YCuZrS4 (Imma, #74); ML-r2SCAN + spin-orbit coupling; CB spin splitting: 0.0 meV
Ag2MgV4O12 (P4/nbm, #125); ML-r2SCAN + spin-orbit coupling; CB spin splitting: 0.0 meV
Tl2Ca(CO3)2 (C2/c, #15); ML-r2SCAN + spin-orbit coupling; CB spin splitting: 0.0 meV
KNa2Sb3S9 (P1, #1); ML-r2SCAN + spin-orbit coupling; CB spin splitting: 7.2 meV
Ho2Ag2TeSe3 (Cm, #8); ML-r2SCAN + spin-orbit coupling; CB spin splitting: 0.1 meV
AgTlF4 (Immm); ML-r2SCAN + spin-orbit coupling; CB spin splitting: 0.0 meV
Ba2LiO2Br (R-3m, #166); ML-r2SCAN + spin-orbit coupling; CB spin splitting: 0.0 meV
C28H34In8O4Se2 (P-1); ML-r2SCAN + spin-orbit coupling; CB spin splitting: 0.0 meV